Learned estimates of DFT results for materials that may not exist:

CoIr₅LaRuSr₂ [P1, No. 1] | ML-r²SCAN | interband ε2 (1.25 eV) 39
Sr2Ca3V16In3 [R3m] | ML-r²SCAN | interband ε2 (1.25 eV) 33
LaMg2Bi3 [Pmc21] | ML-r2SCAN+rVV10 | interband ε2 (1.25 eV) 22
Al₄Mg₇Ru₈Sc [P2/m, No. 10] | ML-r²SCAN | interband ε2 (1.25 eV) 25
Sr5Ca2Zr2In14 [C2221] | ML-r²SCAN | interband ε2 (1.25 eV) 31
Mg₂Rh₂Sn [P4/mbm, No. 127] | ML-r²SCAN | interband ε2 (1.25 eV) 14
CaGa5Ni4Au9Cl12 [Immm] | ML-r²SCAN | interband ε2 (1.25 eV) 6
AsLaPd₆ [P4/mmm, No. 123] | ML-r²SCAN | interband ε2 (1.25 eV) 26
C₁₂Ga₃Hf₉Ta [C2/m, No. 12] | ML-r²SCAN | interband ε2 (1.25 eV) 16
Ag₃Br₄ [R3̄m, No. 166] | ML-r2SCAN+rVV10 | interband ε2 (1.25 eV) 2.0
Ga₂NiPTi₃ [P4/mmm, No. 123] | ML-r²SCAN | interband ε2 (1.25 eV) 31
AgAuIn4 [P4/mmm] | ML-r²SCAN | interband ε2 (1.25 eV) 25